Aurivillius-phase Bi2W2O9 (space group Pbcn), Bi-site vacancy (V_{Bi}), at the allowed chemical potentials that minimize its formation energy / ML-r2SCAN with HSE06 band edges (remark: further charges may be stable) / formation energy with the Fermi level at midgap: 2.78 eV